Crystal; Space group; System; Functional; Remark; Result
TcTi on top of a-HfO2; -; -; ML-DFT (r2SCAN); a learned potential made the glass; work of separation with slabs frozen at the interface geometry 3.31 J m⁻²
Mg2Al2Se5; P-3m1; cobalt-on-magnesium substitution (Co_Mg), in the growth that favours it most; ML-r²SCAN+rVV10 with HSE06 band edges; further charges may be stable; E_form (E_F at midgap) 0.40 eV
Ti8Fe3Si2Ir4W2; P2/m; -; ML-DFT (r2SCAN); -; plasma energy 2.35 eV
In0.25Al0.0625Ga0.6875Sb/In0.5Ga0.5As on InSb(001); -; -; ML-HSE06 + SOC; this method failed a lab check; valence-band offset (In0.25Al0.0625Ga0.6875Sb minus In0.5Ga0.5As) 0.15 eV
(10-14)-oriented Li4Pd3 surface; R-3m; -; ML-DFT (r2SCAN); -; surface energy γ 0.94 J m⁻²
Mg2CrB6; Pbam; neutral chromium vacancy (V_Cr), Cr-rich; ML-DFT (r2SCAN); -; E_f 3.70 eV
amorphous Si57Al28Ca15 oxide; -; -; ML-r²SCAN+rVV10; a learned potential made the glass; density (d) 2.55 g/cm^3
amorphous Al55Si45 oxynitride with 10% N; -; -; ML-r²SCAN+rVV10; a learned potential made the glass; density (d) 2.79 g/cm^3